{"formula": "monolayer WSi2N4 on a Mo(100) electrode", "xc": "ML-r2SCAN+rVV10 with HSE06 band edges", "remark": "this method failed a lab check", "electron barrier [eV]": 0.3}
{"formula": "monolayer ZrS2 on a HfN(100) electrode", "xc": "ML-r2SCAN+rVV10 with HSE06 band edges", "remark": "this method failed a lab check", "electron barrier [eV]": 0.3}
{"formula": "monolayer SnO on a Ca2N electrode", "xc": "ML-r2SCAN+rVV10 with HSE06 band edges", "remark": "this method failed a lab check", "electron barrier [eV]": 1.6}
{"formula": "monolayer ZrSe3 on Ag(111)", "xc": "ML-r2SCAN+rVV10 with HSE06 band edges", "remark": "this method failed a lab check", "electron barrier [eV]": 0.3}